Estimated by a model fitted to DFT

We ran ML-estimated HSE06 on the Li-Cd pair (Li_{i}–Cd_{Hf}) in monoclinic HfO2 [P21/c] (remark: shallow levels aren't counted) and found that its charge-state transition level (0/-) referenced to the VBM is 0.85 eV.